Neural-network predictions for known or invented materials (not first-principles results):

With ML-DFT (r2SCAN), we obtain for the scandium niobium tungsten carbide ScNbWC3 [I4mm] an unscreened plasma frequency of 4.53 eV. Calculations on BaAc4NiS4 [Cmcm] with ML-DFT (r2SCAN) yield an unscreened plasma frequency of 2.11 eV. With ML-DFT (r2SCAN), we obtain for intermetallic Mg6ZrSn5Au [I-4m2] an unscreened plasma frequency of 3.66 eV. With ML-DFT (r2SCAN), we obtain for intermetallic LaCuGa6 [P4/mmm] an unscreened plasma frequency of 4.44 eV.